Surrogate-model predictions for possibly hypothetical materials (not first-principles results):

ML-DFT (r2SCAN) run on RuNi6Cr2 (C2/m, monoclinic) finished: B_0 = 197 GPa
ML-hybrid DFT (HSE06) run on Th2KSN7 (P-1, triclinic), yttrium atom occupying a thorium lattice site (remark: further charges may be stable) finished: (0/1-) acceptor level above the valence band = 0.49 eV
ML-DFT (r2SCAN) run on YPdNi2 (Cmcm) finished: bare plasma frequency ω_pl = 3.48 eV
an ML model of a dielectric-dependent hybrid+SOC run on β-(AlxGa1−x)2O3 (x = 0.375)/β-(AlxGa1−x)2O3 (x = 0.625) interface grown on β-In2S3(001) (remark: this method failed a lab check) finished: valence band offset E_v(β-Al0.75Ga1.25O3) − E_v(β-Al1.25Ga0.75O3) = 0.14 eV
ML-r2SCAN+rVV10, quasi-harmonic to first order run on Pd3La12Ca8S27 (P-4, tetragonal) finished: mean linear thermal expansion coefficient at 300 K from r2SCAN = 12.4 ×10⁻⁶ K⁻¹
ML-HSE06+SOC run on In0.0625Ga0.9375As/GaP on GaAs(001) (remark: this method failed a lab check) finished: valence band offset E_v(In0.0625Ga0.9375As) − E_v(GaP) = 0.31 eV
ML-DFT (r2SCAN) run on melt-quenched amorphous 98.5SiO2–1.5Li2O (mol%) (remark: a learned potential made the glass) finished: total dielectric constant (electronic + ionic) = 3.93
ML-DFT (r2SCAN) run on TaNbAl2O8 (I41md) finished: static k value = 37.4